{"compound": "Ca10Sn9Ge2Ir5", "space_group": "Cmcm", "system": "neutral Ir vacancy, Ir-rich", "method": "ML-r²SCAN", "formation energy E_f [eV]": 1.00}